Output of a DFT surrogate for known or invented materials (not first-principles results)

[ML-r2SCAN, quasi-harmonic to first order] La2O2(TeO4) [C2/c]: mean linear thermal expansion at 300 K by r2SCAN = 8.7 10⁻⁶/K
[ML-r2SCAN+rVV10, quasi-harmonic to first order] RaMn2As2 [I4/mmm]: mean linear thermal expansion at 300 K by r2SCAN = 13.5 10⁻⁶/K
[ML-r²SCAN] Sc2OsAu [Fm-3m]: mean linear thermal expansion at 300 K = 9.9 ppm/K
[ML-r2SCAN, quasi-harmonic to first order] MoRh2Cu [P2/m]: mean linear thermal expansion at 300 K by r2SCAN = 9.3 10⁻⁶/K
[ML-r2SCAN, quasi-harmonic to first order] CuGe2As3 [Amm2]: mean linear thermal expansion at 300 K by r2SCAN = 7.8 10⁻⁶/K
[ML-r²SCAN] Y2NbPd9 [P4/mmm]: mean linear thermal expansion at 300 K = 11.1 ppm/K
[ML-r2SCAN, quasi-harmonic to first order] Sr11Zn4Ga9Ge7 [P4/mmm]: mean linear thermal expansion at 300 K by r2SCAN = 17.5 10⁻⁶/K
[ML-r²SCAN] Co3SiNiPo [F-43m]: mean linear thermal expansion at 300 K = 14.8 ppm/K